| crystal | symmetry | case | theory | κL (isotopically pure) [W m⁻¹ K⁻¹] |
|---|---|---|---|---|
| B₇AlP₈ | I4̄3m, #217 | T = 300 K | ML-r2SCAN+rVV10 | 164 |